Properties predicted by machine learning for possibly hypothetical materials (not simulated directly):

1. γ-Li3PO4(100)/δ-Ni2Si(100): ML-r2SCAN+rVV10 (remark: this method failed a lab check) work of separation per unit area 1.13 J/m²
2. F-43m GaP(111)A on I41/a CaWO4(101), fit 2: ML-r2SCAN+rVV10 (remark: this method failed a lab check) work of separation per unit area 0.83 J/m²
3. rhombohedral SrZrN2(10-14)/cubic indium arsenide (110): ML-r2SCAN+rVV10 (remark: this method failed a lab check) work of separation per unit area 0.69 J/m²
4. tetragonal cadmium germanium arsenide (100)/rutile cobalt(II) fluoride (110): ML-r2SCAN+rVV10 (remark: this method failed a lab check) work of separation per unit area 0.73 J/m²
5. hexagonal zirconium(10-10)/cubic barium selenide (100): ML-r2SCAN+rVV10 (remark: this method failed a lab check) work of separation per unit area 1.17 J/m²
6. orthorhombic Zr2Se(100)/delafossite PtCoO2(0001): ML-r2SCAN+rVV10 (remark: this method failed a lab check) work of separation per unit area 5.04 J/m²
7. fcc silver(111)/rock-salt neodymium monotelluride (100): ML-r2SCAN+rVV10 (remark: this method failed a lab check) work of separation per unit area 1.31 J/m²
8. antiperovskite K3OI(110)/GeSn2Te4(0001) (R-3m): ML-r2SCAN+rVV10 (remark: this method failed a lab check) work of separation per unit area 0.40 J/m²
9. rhombohedral NaHoS2(0001)/hexagonal LaZn5(0001): ML-r2SCAN+rVV10 (remark: this method failed a lab check) work of separation per unit area 0.70 J/m²
10. P63/mcm Ti5Si3(10-10) on P-3m1 CaMg2Bi2(0001), fit 2: ML-r2SCAN+rVV10 (remark: this method failed a lab check) work of separation per unit area 1.92 J/m²
11. hexagonal vanadium aluminum carbide (0001)/cubic germanium(110): ML-r2SCAN+rVV10 (remark: this method failed a lab check) work of separation per unit area 3.61 J/m²
12. fcc gold(111)/tetragonal barium titanate (110): ML-r2SCAN+rVV10 (remark: this method failed a lab check) work of separation per unit area 0.72 J/m²
13. anti-ThCr2Si2-type Gd2BiO2(103)/orthorhombic disilicon dinitride oxide (110), lattice match 4: ML-r2SCAN+rVV10 (remark: this method failed a lab check) work of separation per unit area 1.88 J/m²
14. C2/c Ta2O5(100) on P63mc AlN(10-10): ML-r2SCAN+rVV10 (remark: this method failed a lab check) work of separation per unit area 2.14 J/m²
15. hexagonal tungsten mononitride (0001)/hcp lutetium(10-11): ML-r2SCAN+rVV10 (remark: this method failed a lab check) work of separation per unit area 5.55 J/m²
16. cubic aluminum arsenide (110)/defect chalcopyrite zinc aluminum selenide (100): ML-r2SCAN+rVV10 (remark: this method failed a lab check) work of separation per unit area 0.52 J/m²
17. cubic barium oxide (100)/orthorhombic Bi2TeO5(100): ML-r2SCAN+rVV10 (remark: this method failed a lab check) work of separation per unit area 0.78 J/m²
18. cubic Ba3SnO(110)/monoclinic Pd5B2(100): ML-r2SCAN+rVV10 (remark: this method failed a lab check) work of separation per unit area 1.69 J/m²
19. δ-NbN(100)/orthorhombic Ag3Sn(001): ML-r2SCAN+rVV10 (remark: this method failed a lab check) work of separation per unit area 1.31 J/m²
20. cubic calcium oxide (100)/fcc gold(111): ML-r2SCAN+rVV10 (remark: this method failed a lab check) work of separation per unit area 0.84 J/m²
21. Im-3m Li(111) on P63/mmc MoS2(0001): ML-r2SCAN+rVV10 (remark: this method failed a lab check) work of separation per unit area 0.98 J/m²
22. cubic silicon(111)/tetragonal AlGaAs2(112) [zincblende (110)]: ML-r2SCAN+rVV10 (remark: this method failed a lab check) work of separation per unit area 1.97 J/m²
23. cubic barium sulfide (100)/trigonal strontium metaantimonate (11-20), lattice match 3: ML-r2SCAN+rVV10 (remark: this method failed a lab check) work of separation per unit area 1.00 J/m²
24. tetragonal bismuth oxybromide (001)/tetragonal AlInAs2(100) [zincblende (110)]: ML-r2SCAN+rVV10 (remark: this method failed a lab check) work of separation per unit area 0.21 J/m²